Estimates for ideal, clean interfaces

film of Ta3AlC2(0001) on CaTiO3(100) / estimated r2SCAN+rVV10 (remark: this method failed a lab check: work of separation) / work of separation: 2.58 J m⁻²
film of Ir3Si(110) on Ru(0001) / estimated r2SCAN+rVV10 / work of separation: 5.48 J m⁻²
film of LaZn(110) on CaNb2O6(010) / estimated r2SCAN+rVV10 (remark: this method failed a lab check: work of separation) / work of separation: 1.79 J m⁻²
film of Ni3C(01-12) on VB(010) / estimated r2SCAN+rVV10 / work of separation: 5.19 J m⁻²
film of Ti(0001) on Ba3As2O8(01-12) / estimated r2SCAN+rVV10 (remark: this method failed a lab check: work of separation) / work of separation: 1.25 J m⁻²
film of Tb(10-11) on LiZn(110) / estimated r2SCAN+rVV10 / work of separation: 1.86 J m⁻²
film of Pt2Ge(10-10) on Nb2B3(010) / estimated r2SCAN+rVV10 / work of separation: 4.41 J m⁻²
film of SrCN2(11-20) on WS2(0001) / estimated r2SCAN+rVV10 / work of separation: 0.4 J m⁻²
film of InAs(110) on BiAlO3(11-20) / estimated r2SCAN+rVV10 / work of separation: 0.95 J m⁻²
film of Ti3AlN(111) on Pt(110) / estimated r2SCAN+rVV10 / work of separation: 5.78 J m⁻²
TiAl(101) in contact with MoO2(010) / estimated r2SCAN+rVV10 (remark: this method has passed no lab check, and failed one on pairs that react) / work of separation: 3.61 J m⁻²
Fd-3m LuRh2(100) on P-3m1 ZrS2(0001) / estimated r2SCAN+rVV10 (remark: this method failed a lab check: work of separation) / work of separation: 1.71 J m⁻²
film of SiO2(101) [I-42d] on P(010) / estimated r2SCAN+rVV10 / work of separation: 0.86 J m⁻²
In(101) in contact with TaN-terminated tungsten carbide-type TaN(10−11) / estimated r2SCAN+rVV10 (remark: this method has passed no lab check, and failed one on pairs that react) / work of separation: 2.08 J m⁻²
Pnma Ru2Si(100) on F-43m GaAs(110) / estimated r2SCAN+rVV10 (remark: this method failed a lab check: work of separation) / work of separation: 2.94 J m⁻²
film of AlB2(0001) on PtSi(100) / estimated r2SCAN+rVV10 / work of separation: 2.71 J m⁻²
film of LaBO3(011) on Bi2GeTe4(0001) / estimated r2SCAN+rVV10 / work of separation: 0.3 J m⁻²
film of ZrAl3(101) on Rb2Se(110) / estimated r2SCAN+rVV10 (remark: this method failed a lab check: work of separation) / work of separation: 0.65 J m⁻²
film of Cu(100) on ZrPtGe(100) / estimated r2SCAN+rVV10 / work of separation: 3.36 J m⁻²
film of Ac(111) on Sb2Te(0001) / estimated r2SCAN+rVV10 / work of separation: 1.34 J m⁻²
Pm-3m SrTiO3(110) on R-3m AgScO2(01-12) / estimated r2SCAN+rVV10 / work of separation: 1.3 J m⁻²
film of CoAl(110) on CaIn2P2(0001) / estimated r2SCAN+rVV10 (remark: this method failed a lab check: work of separation) / work of separation: 2.3 J m⁻²
I4/mmm Gd2BiO2(001) on Fm-3m KI(110) / estimated r2SCAN+rVV10 (remark: this method failed a lab check: work of separation) / work of separation: 0.78 J m⁻²
film of YGa2(0001) on YN(100) / estimated r2SCAN+rVV10 (remark: this method failed a lab check: work of separation) / work of separation: 1.49 J m⁻²